Surrogate-model predictions

[ML-estimated r2SCAN] zinc-blende AlAs, W_int, q = 0: diffusion barrier = 1.51 eV
[estimated HSE06] monoclinic Ga2O3, Ca on Ga's site next to interstitial F: energy gain upon Ca_Ga(0) + F_i(0) → Ca_Ga–F_i(0) = 1.14 eV